Machine-learning estimates, not calculations

I-4 Zr3Te(110) on Pnma ZrGe(110) / ML-estimated r²SCAN+rVV10 / work of separation W_sep 3.49 J m-2
hexagonal PtSn(10-11) grown on fcc Au(110) / ML-estimated r²SCAN+rVV10 / work of separation W_sep 2.31 J m-2
γ′-Cu3Al(001) grown on tetragonal SrHBr(001) / ML-estimated r²SCAN+rVV10 (remark: this method failed a lab check: work of separation) / work of separation W_sep 0.38 J m-2
tetragonal PdHg(101) grown on C40 TaGe2(10-11) / ML-estimated r²SCAN+rVV10 / work of separation W_sep 2.14 J m-2
fcc Pd(110) grown on half-Heusler NbFeSb(110) / ML-estimated r²SCAN+rVV10 (remark: this method failed a lab check: work of separation) / work of separation W_sep 3.57 J m-2
P21/c NdPO4(010) on I4/mcm AgAuF4(110) / ML-estimated r²SCAN+rVV10 / work of separation W_sep 0.67 J m-2
α2-Ti3Al(0001) grown on tetragonal BaCu2O2(100) / ML-estimated r²SCAN+rVV10 (remark: this method failed a lab check: work of separation) / work of separation W_sep 2.64 J m-2
fcc Au(110) grown on tetragonal Mo5Si3(110) / ML-estimated r²SCAN+rVV10 / work of separation W_sep 3.18 J m-2
P-3m1 Ta2C(01-11) on R-3m SrSn2As2(0001) / ML-estimated r²SCAN+rVV10 / work of separation W_sep 1.32 J m-2
monoclinic ZnV2O6(001) grown on orthorhombic Cu2CdGeS4(010) / ML-estimated r²SCAN+rVV10 / work of separation W_sep 0.27 J m-2
hexagonal Ni3N(0001) grown on hcp Lu(0001) / ML-estimated r²SCAN+rVV10 / work of separation W_sep 5.51 J m-2
orthorhombic Fe3Al2Si4(010) grown on zinc-blende BeTe(110) / ML-estimated r²SCAN+rVV10 (remark: this method failed a lab check: work of separation) / work of separation W_sep 1.17 J m-2
orthorhombic BaSi2O5(100) grown on cubic AlSb(111)B / ML-estimated r²SCAN+rVV10 / work of separation W_sep 0.88 J m-2
rutile RuO2(101) grown on hexagonal TiSe(10-10) / ML-estimated r²SCAN+rVV10 / work of separation W_sep 2.18 J m-2
tetragonal MoO2(100) grown on cubic CoSi2(111) / ML-estimated r²SCAN+rVV10 / work of separation W_sep 1.56 J m-2
cubic LaRh2(110) grown on cubic MgPd(110) / ML-estimated r²SCAN+rVV10 / work of separation W_sep 2.61 J m-2